Please note that all values here are machine-learned estimates of the indicated method's results, not actual calculations or measurements. Some random noise has been added.

Based on estimated r2SCAN, the segregation energy (negative when the best interface site is more stable than a site inside the semiconductor) for a single Cl interstitial at an interface site in the amorphous In0.8Nb0.2O1.7/Si(001) stack (remark: an idealized interface; a learned potential made the glass) is estimated at -4.63 eV.
For the Sc_i defect where ScAs meets Si(001) (remark: an idealized interface), the bulk-to-interface transfer energy (dopant energy at the best interface site minus that in the semiconductor) at the estimated r2SCAN level of theory is -2.2 eV.
[estimated r2SCAN] The bulk-to-interface segregation energy for the C-on-Si substitution at the buried interface of TaC (rock salt)-covered SiGe(110) (remark: an idealized interface) is -2.1 eV.
Estimated r2SCAN predicts the segregation energy (dopant energy at the best interface site minus that inside the semiconductor) for an extra Zr atom between lattice sites at the interface that Si(111) forms with LaGe (remark: an idealized interface) to be -1.6 eV.
Entry for one C atom in an interstitial position at the interface of V3Sn on Si(111) (remark: an idealized interface): estimated r2SCAN segregation energy (minimum dopant energy over interface sites minus its energy within the semiconductor) = -2.2 eV.
The entry for Sn on the Si sublattice at the Si(111) face beneath a layer of YGa6 (remark: an idealized interface) records the estimated r2SCAN segregation energy per dopant atom as -0.6 eV.
Note that the estimated r2SCAN segregation energy per atom (most stable interface position minus a position inside the semiconductor) for a single Na interstitial placed at the CoSi2-on-Ge(001) interface (remark: an idealized interface) is -2.25 eV.
Going by estimated r2SCAN, the best-site segregation energy (interface minus semiconductor interior) for the B_Si substitutional defect at the Si(001) face beneath a layer of Cd (remark: an idealized interface) should be -0.2 eV.
The segregation energy (energy change on moving the dopant from inside the semiconductor to its most stable interface site) for a single Fe interstitial at the Si(001) face beneath a layer of Cr3Si (remark: an idealized interface), according to estimated r2SCAN, is -2.8 eV.
Estimated dopant segregation energy for interstitial Nb located at the Si(001)/amorphous In0.8Nb0.2O1.7 boundary (remark: an idealized interface; a learned potential made the glass) (estimated r2SCAN): -0.6 eV.
According to estimated r2SCAN, the solute segregation energy (energy with the dopant at its preferred interface site less that with it in the semiconductor) for the N_i defect placed at the amorphous Hf0.7Al0.3O1.59N0.18-on-SiGe(001) interface (remark: an idealized interface; a learned potential made the glass) equals -2.0 eV.
For the segregation energy (negative when the best interface site is more stable than a site inside the semiconductor) for the Mg_Si substitutional defect at the plane of contact between Au and Si(111) (remark: an idealized interface), the estimated r2SCAN value is -4.3 eV.
We consider a single Ru interstitial at the Si(111) face beneath a layer of LaRh3 (remark: an idealized interface), for which the estimated r2SCAN minimum segregation energy (interface minus semiconductor interior, at the most favourable site) is -2.81 eV.
Estimated r2SCAN puts the best-site segregation energy for Be substituting for Si at the interface of NbPt2 on Si(111) (remark: an idealized interface) at -1.9 eV.
Turning to a single Al interstitial where Ni2Si (Co2Si type) meets SiGe(001) (remark: an idealized interface), the estimated r2SCAN dopant segregation energy amounts to -3.1 eV.
Result for an interstitial S atom at the YGa2/Si(001) interface (remark: an idealized interface), estimated r2SCAN level, energy of segregation (dopant at the optimal interface site minus dopant in the semiconductor): -4.6 eV.
We consider the Ni interstitial at an interface site in the Ru (hcp)/SiGe(001) stack (remark: an idealized interface), for which the estimated r2SCAN interfacial segregation energy is -1.6 eV.
